A fitted model's guesses for known or invented materials (not simulated directly).

Calculations on TaAl₃ deposited on CdTe(110) with ML-r²SCAN yield an interface energy per unit area of 1.33 J/m^2.
With ML-r²SCAN, we obtain for Ca3Al2SnO8 (P21) an electron effective mass m* of 0.49 m₀.
Calculations on orthorhombic Na₂LiSn₃N₃ (Cmc2₁, No. 36) with ML-r2SCAN+rVV10 yield a hole effective mass of 1.26 m₀.
With ML-r²SCAN, we obtain for tetragonal LiLaSi (P4/nmm, No. 129) a heat of formation of -0.62 eV atom⁻¹.